{"formula": "Y(ZrN2)F", "sg": "P312", "xc": "ML-r2SCAN meta-GGA", "zero point energy [meV/atom]": 61.4}
{"formula": "Ba2GaTaO6", "sg": "Fm-3m, no. 225", "xc": "ML-r2SCAN meta-GGA", "zero point energy [meV/atom]": 57.1}